Cs2Cu3AsRh10S19 [C2/m] was studied in ML-DFT-HSE06, where its electronic polarisability equals 81 Å³ per formula unit.
Within ML-DFT-HSE06, Mg3AsP [P21/c, No. 14] is found to have an electronic polarisability of 18.3 Å³ per formula unit.
Within ML-r²SCAN and r²SCAN+rVV10, Ca3P2 [P-3m1, No. 164] is found to have an electronic polarisability of 20.9 Å³ per formula unit.
Within ML-DFT-HSE06, Ba2CaSi2O7 [C2/c] is found to have an electronic polarisability of 17.2 Å³ per formula unit.
BaCuGe4O10 [P4/ncc, No. 130] was studied in ML-DFT-HSE06, where its electronic polarisability equals 21.8 Å³ per formula unit.
Within ML-r²SCAN and r²SCAN+rVV10, K2NaTbCl6 [P-1, No. 2] is found to have an electronic polarisability of 22.5 Å³ per formula unit.
Ba3Sr3Al2P3N3 [P21] was studied in ML-r²SCAN and r²SCAN+rVV10, where its electronic polarisability equals 50.9 Å³ per formula unit.
Within ML-DFT-HSE06, Li4TeSO8 [P-1, No. 2] is found to have an electronic polarisability of 13.2 Å³ per formula unit.
Within ML-DFT-r2SCAN, Sr2Hf2TiGe3O14 [P63mc, No. 186] is found to have an electronic polarisability of 34.2 Å³ per formula unit.
Within ML-r²SCAN and r²SCAN+rVV10, Cs2KRaInPb3Cl14 [C2/c] is found to have an electronic polarisability of 64.5 Å³ per formula unit.
ZnCdGeN2O [P63mc] was studied in ML-DFT-HSE06, where its electronic polarisability equals 10.6 Å³ per formula unit.
Within ML-DFT-HSE06, MgHgTeSe [Cc, No. 9] is found to have an electronic polarisability of 19.6 Å³ per formula unit.
Ti6Mn2O4F27 [Pca21, No. 29] was studied in ML-r²SCAN+U+rVV10 and HSE06, where its electronic polarisability equals 41.4 Å³ per formula unit.
Within ML-DFT-r2SCAN, YTlO3 [P63cm, No. 185] is found to have an electronic polarisability of 10.0 Å³ per formula unit.
Cs3ZrOF5 [I4mm, No. 107] was studied in ML-DFT-HSE06, where its electronic polarisability equals 16.2 Å³ per formula unit.
PtAlSbO6 [P42nm, No. 102] was studied in ML-DFT-r2SCAN, where its electronic polarisability equals 13.0 Å³ per formula unit.
Cu2VO3(TaO4) [Cm] was studied in ML-DFT-HSE06, where its electronic polarisability equals 18.4 Å³ per formula unit.
Cs2PtPo2 [Immm, No. 71] was studied in ML-r²SCAN and r²SCAN+rVV10, where its electronic polarisability equals 32.8 Å³ per formula unit.
NiC2N3 [Cmcm, No. 63] was studied in ML-r²SCAN and r²SCAN+rVV10, where its electronic polarisability equals 11.5 Å³ per formula unit.
Within ML-DFT-HSE06, YBi2S4Cl [P4/mmm] is found to have an electronic polarisability of 34.0 Å³ per formula unit.
Rb2PoTe3O12 [R-3m] was studied in ML-DFT-HSE06, where its electronic polarisability equals 29.4 Å³ per formula unit.
AgCuGaF6 [C2/c] was studied in ML-DFT-HSE06, where its electronic polarisability equals 9.1 Å³ per formula unit.
Zn2SO4 [P2/c, No. 13] was studied in ML-r²SCAN and r²SCAN+rVV10, where its electronic polarisability equals 9.1 Å³ per formula unit.
BaV3O4 [Cmmm, No. 65] was studied in ML-PBEsol+U, where its electronic polarisability equals 15.2 Å³ per formula unit.
LaMg2TaO6 [P21, No. 4] was studied in ML-DFT-r2SCAN, where its electronic polarisability equals 14.1 Å³ per formula unit.
Ba2MgSi2O7 [C2/c] was studied in ML-DFT-HSE06, where its electronic polarisability equals 15.8 Å³ per formula unit.
Ag2TiUO6 [R3, No. 146] was studied in ML-DFT-r2SCAN, where its electronic polarisability equals 19.6 Å³ per formula unit.
SrCrSn(AsO4)3 [R-3] was studied in ML-DFT-HSE06, where its electronic polarisability equals 23.9 Å³ per formula unit.
Rb2SrGa5OsO12 [C2/c] was studied in ML-DFT-r2SCAN, where its electronic polarisability equals 33.3 Å³ per formula unit.
Within ML-DFT-r2SCAN, SrSnCO5 [C2/c] is found to have an electronic polarisability of 10.1 Å³ per formula unit.
K2TiO3 [Cmcm, No. 63] was studied in ML-DFT-HSE06, where its electronic polarisability equals 9.2 Å³ per formula unit.
Within ML-DFT-HSE06, K2U2SiO8F2 [P-1, No. 2] is found to have an electronic polarisability of 21.5 Å³ per formula unit.